{"compound": "GaAsSb (Sb content 56.25%)–ZnCdSe (Zn content 62.5%) heterointerface, (110) orientation, at the in-plane lattice constant of GaSb", "method": "ML-HSE06 with spin–orbit coupling", "remark": "this method failed a lab check", "conduction band offset of Zn0.625Cd0.375Se with respect to GaAs0.4375Sb0.5625 [eV]": -0.05}
{"compound": "monoclinic Li4MgGe2Se7", "space_group": "Cc", "method": "ML-r²SCAN", "clamped-ion permittivity ε∞ computed with the r2SCAN functional": 4.88}
{"compound": "monoclinic Ti3Nb2Cu9Si5 (12-1)", "space_group": "Pm", "method": "ML-r²SCAN", "surface energy [J m⁻²]": 1.89}
{"compound": "triclinic C10H9Br2N3O5", "space_group": "P-1", "method": "ML-HSE", "predicted E_gap [eV]": 3.20}
{"compound": "rhombohedral Bi2Te2Se (0001)/orthorhombic GeSe (001) heterointerface, lattice match 2", "method": "ML-r2SCAN+rVV10 with HSE06 band edges", "valence band offset of Bi2Te2Se with respect to GeSe [eV]": -0.53}
{"compound": "Sr2LiSb2", "space_group": "Immm", "method": "ML-r²SCAN", "shear modulus G [GPa]": 22.6}
{"compound": "trigonal ZrZn2Cu4Ag10Rh", "space_group": "P-3m1", "method": "ML-r²SCAN", "predicted E_gap [eV]": 0.00}
{"compound": "Nb2AlC deposited on GaP (001)", "method": "ML-r²SCAN", "interface energy per unit area [J m⁻²]": 0.34}
{"compound": "glassy As-Si-Te (35 at.% Si and 23 at.% Te, balance As)", "method": "ML-r²SCAN", "remark": "a learned potential made the glass", "low-frequency dielectric constant": 13.8}
{"compound": "hexagonal GaN (10-10)/sulvanite-type Cu3VSe4 (110) heterointerface", "method": "ML-r2SCAN+rVV10 with HSE06 band edges", "valence band offset of GaN with respect to Cu3VSe4 [eV]": -1.12}
{"compound": "hexagonal Ti2AlC (0001)/orthorhombic Ca2SnO4 (010)", "method": "ML-r2SCAN+rVV10 with HSE06 band edges", "remark": "this method failed a lab check", "Schottky barrier to the conduction band [eV]": 0.54}
{"compound": "rhombohedral Sr4Al3AsH16", "space_group": "R3m", "method": "ML-r²SCAN", "hole effective mass [m_0]": 1.52}
{"compound": "Li2CaTiF8", "space_group": "P21/m", "system": "(100) surface, from the bulk band edges", "method": "ML-r²SCAN", "ionization potential (IP) [eV]": 9.24}
{"compound": "ZnSeS", "space_group": "Ccc2", "method": "ML-r2SCAN+rVV10", "isotropic average of the lattice thermal conductivity tensor at 300 K without isotopic disorder (phonon Boltzmann equation, r2SCAN meta-GGA) [W/m-K]": 3.6}
{"compound": "Zn8Te3Se4S", "space_group": "P21/c", "method": "ML-rev-vdW-DF2", "predicted E_gap [eV]": 1.07}
{"compound": "monoclinic Ge2H3Cd2N3O5S", "space_group": "C2/c", "method": "ML-r2SCAN+rVV10", "hole effective mass [m_0]": 5.0}